Students should remember that H2COBr has an ML-estimated atomic volume of 13.94 Å^3.

Students should remember that EuNi2 has an ML-estimated atomic volume of 15.61 Å^3.

Students should remember that Cs3W2Br9 has an ML-estimated atomic volume of 33.1 Å^3.

Students should remember that BaLaAgTe2.4O0.6 [Pnma] has an ML-estimated atomic volume of 29.4 Å^3.

Students should remember that H5BrN0.4S0.6O has an ML-estimated atomic volume of 11.69 Å^3.

Students should remember that Al2Si has an ML-estimated atomic volume of 17.16 Å^3.

Students should remember that Co2H2K2O11Te2 has an ML-estimated atomic volume of 12.68 Å^3.

Students should remember that Si2Zn2GeO7 has an ML-estimated atomic volume of 13.36 Å^3.